Estimated by a model fitted to DFT

When BaMg2As2(0001) (P-3m1) on top of Si3N4(0001) (P63/m) is calculated with surrogate r²SCAN+rVV10, the work of separation is 2.5 J/m². When HfRu(100) (Pm-3m) on top of ZnF2(110) (P42/mnm) is calculated with surrogate r²SCAN+rVV10 (remark: this method failed a lab check: work of separation), the work of separation is 2.91 J/m². When Nb4N5(001) (I4/m) on top of Nb3Al2C(100) (P4132) is calculated with surrogate r²SCAN+rVV10, the work of separation is 3.54 J/m². We ran surrogate r²SCAN+rVV10 on BeSe(110) (F-43m) on top of PbTe(110) (Fm-3m) and found that its work of separation is 0.34 J/m². When YSi(111) (Cmcm) on top of Ag2SO4(011) (Fddd) is calculated with surrogate r²SCAN+rVV10 (remark: this method failed a lab check: work of separation), the work of separation is 1.74 J/m². When ThTe(111) (Pm-3m) on top of PdSb2(111) (Pa-3) is calculated with surrogate r²SCAN+rVV10, the work of separation is 3.07 J/m². When ZrRu(110) (Pm-3m) on top of PdGe(111) (Pnma) is calculated with surrogate r²SCAN+rVV10, the work of separation is 3.57 J/m². When Im-3m Cs(110) on F-43m LiZnN(110) is calculated with surrogate r²SCAN+rVV10 (remark: this method failed a lab check: work of separation), the work of separation is 0.44 J/m². When TbMg(100) (Pm-3m) on top of CaHCl(001) (P4/nmm) is calculated with surrogate r²SCAN+rVV10 (remark: this method failed a lab check: work of separation), the work of separation is 0.72 J/m². When V3B2(100) (P4/mbm) on top of Ni3Sn4(001) (C2/m) is calculated with surrogate r²SCAN+rVV10, the work of separation is 3.83 J/m². When MgPd(110) (Pm-3m) on top of BaH2(001) (Pnma) is calculated with surrogate r²SCAN+rVV10 (remark: this method failed a lab check: work of separation), the work of separation is 1.05 J/m². We ran surrogate r²SCAN+rVV10 on Ag(110) (Fm-3m) on top of Co2MnSn(100) (Fm-3m) and found that its work of separation is 2.82 J/m². We ran surrogate r²SCAN+rVV10 on Sn(100) (I41/amd) on top of Ca2SnO4(010) (Pbam) (remark: this method failed a lab check: work of separation) and found that its work of separation is 1.28 J/m². When P63/mmc NiSb(10-10) on P63/mmc WB2(0001) is calculated with surrogate r²SCAN+rVV10, the work of separation is 2.99 J/m². We ran surrogate r²SCAN+rVV10 on NbN(10-10) (P-6m2) on top of LuN(100) (Fm-3m) (remark: this method failed a lab check: work of separation) and found that its work of separation is 1.59 J/m². When P31c Ge3N4(10-10) on Fm-3m RbF(100) is calculated with surrogate r²SCAN+rVV10, the work of separation is 1.04 J/m². We ran surrogate r²SCAN+rVV10 on the Ce(111)–N-terminated Ti3AlN(111) interface (remark: this method has passed no lab check, and failed one on pairs that react) and found that its work of separation is 3 J/m². When Fe(110) (Im-3m) on top of In2O3(110) (Ia-3) is calculated with surrogate r²SCAN+rVV10 (remark: this method failed a lab check: work of separation), the work of separation is 2.25 J/m². When Mg(10-11) (P63/mmc) on top of Ta2GaC(0001) (P63/mmc) is calculated with surrogate r²SCAN+rVV10, the work of separation is 2.91 J/m². We ran surrogate r²SCAN+rVV10 on Ti2N(110) (P42/mnm) on top of PdHg(110) (P4/mmm) and found that its work of separation is 3.24 J/m². We ran surrogate r²SCAN+rVV10 on Im-3m Nb(110) on Pm-3m LaPb3(110) and found that its work of separation is 2.2 J/m². When the Nb(110)–Pd2Si(11−21) interface is calculated with surrogate r²SCAN+rVV10 (remark: this method has passed no lab check, and failed one on pairs that react), the work of separation is 3.75 J/m². We ran surrogate r²SCAN+rVV10 on R-3m KErS2(0001) on I4/mmm Ca4As2O(101) and found that its work of separation is 0.8 J/m². We ran surrogate r²SCAN+rVV10 on La4Ti3O12(0001) (R-3) on top of Zr2N2S(0001) (P63/mmc) and found that its work of separation is 1.01 J/m². We ran surrogate r²SCAN+rVV10 on MoTe2(001) (P21/m) on top of HfSi2(001) (Cmcm) and found that its work of separation is 0.63 J/m². When W(110) (Im-3m) on top of Th2N2Te(103) (I4/mmm) is calculated with surrogate r²SCAN+rVV10 (remark: this method failed a lab check: work of separation), the work of separation is 2.21 J/m². When Nb2GaC(0001) (P63/mmc) on top of PrPt2(110) (Fd-3m) is calculated with surrogate r²SCAN+rVV10, the work of separation is 4.08 J/m². We ran surrogate r²SCAN+rVV10 on ScAlO3(100) (Pnma) on top of Ba3MgNb2O9(11-20) (P-3m1) and found that its work of separation is 1.58 J/m². When Re(0001) (P63/mmc) on top of Y2SiO5(11-1) (C2/c) is calculated with surrogate r²SCAN+rVV10 (remark: this method failed a lab check: work of separation), the work of separation is 1.25 J/m². When ErMg(100) (Pm-3m) on top of BeTe(110) (F-43m) is calculated with surrogate r²SCAN+rVV10 (remark: this method failed a lab check: work of separation), the work of separation is 1.59 J/m². We ran surrogate r²SCAN+rVV10 on GaO2H(100) (Pnma) on top of Ca3WO6(001) (P21/c) and found that its work of separation is 1.33 J/m². We ran surrogate r²SCAN+rVV10 on P63/mmc BaNiO3(10-10) on R-3m Ba3P2O8(0001) and found that its work of separation is 0.77 J/m².